Surrogate-model predictions

Crystal	Functional	Remark	Work of separation W<sub>sep</sub> [J/m2]
hexagonal PtSn(10-11)/SnSe(100) (Pnma)	ML-r2SCAN+rVV10	this method failed a lab check: work of separation	1.21
body-centered cubic W(100)/trigonal HfSe<sub>2</sub>(0001)	ML-r2SCAN+rVV10	this method failed a lab check: work of separation	1.78
hexagonal Be(0001)/cubic TaIr<sub>3</sub>(111)	ML-r2SCAN+rVV10	-	4.65
tetragonal LuPO<sub>4</sub>(100)/rhombohedral SrUO<sub>4</sub>(01-12)	ML-r2SCAN+rVV10	-	0.88
Zr(0001) on V-ended VB2(0001) (aluminium diboride structure)	ML-r2SCAN+rVV10	this method has passed no lab check, and failed one on pairs that react	4.37
Fd-3m MgCu2(111) on R-3m KPrS2(0001)	ML-r2SCAN+rVV10	this method failed a lab check: work of separation	0.47
Fm-3m LaTe(100) on I4/mmm Ba4Sb2O(001)	ML-r2SCAN+rVV10	this method failed a lab check: work of separation	0.52
body-centered cubic Na(100)/cubic LaMg<sub>2</sub>(110)	ML-r2SCAN+rVV10	-	0.88
P63/mmc Ti3Al(10-10) on Fm-3m LiF(100)	ML-r2SCAN+rVV10	this method failed a lab check: work of separation	0.91
cubic ZnS(110)/orthorhombic Au<sub>2</sub>O<sub>3</sub>(110)	ML-r2SCAN+rVV10	-	1.91
Cmcm ScSi(010) on P21/m MoTe2(001)	ML-r2SCAN+rVV10	-	1.14
marcasite-type NiSb<sub>2</sub>(110)/cubic SrTl(110)	ML-r2SCAN+rVV10	-	1.57
B1 CdO(100)/trigonal CaMg<sub>2</sub>Sb<sub>2</sub>(0001)	ML-r2SCAN+rVV10	-	1.15
cubic LaPb<sub>3</sub>(110)/orthorhombic Cu<sub>2</sub>SnTe<sub>3</sub>(010)	ML-r2SCAN+rVV10	-	1.05
cubic TbHg(100)/cubic LuRh<sub>2</sub>(111)	ML-r2SCAN+rVV10	-	3.69
cubic Sc<sub>3</sub>InN(100)/cubic BaF<sub>2</sub>(111)	ML-r2SCAN+rVV10	this method failed a lab check: work of separation	0.91
cubic PbS(110)/SiC(110) (F-43m)	ML-r2SCAN+rVV10	-	1.84
cubic HoTl(110)/rhombohedral Al<sub>2</sub>O<sub>3</sub>(01-12)	ML-r2SCAN+rVV10	this method failed a lab check: work of separation	1.45
orthorhombic YGe<sub>3</sub>(010)/rhombohedral Sr<sub>2</sub>NBr(0001)	ML-r2SCAN+rVV10	this method failed a lab check: work of separation	0.69
tetragonal Co<sub>2</sub>B(101)/TaN(10-10) (P-6m2)	ML-r2SCAN+rVV10	-	2.24
Cmc21 MoP2(010) on Pm-3m YAg(100)	ML-r2SCAN+rVV10	-	3.32
Au(111)/Ta<sub>2</sub>O<sub>5</sub>(100)	ML-r2SCAN+rVV10	this method failed a lab check: a work of adhesion's change between two substrates	0.59
Im-3m Li(110) on R-3m CaCN2(11-20)	ML-r2SCAN+rVV10	this method failed a lab check: work of separation	0.8
R-3m SrSn2As2(0001) on P63mc GaN(0001)B	ML-r2SCAN+rVV10	this method failed a lab check: work of separation	1.04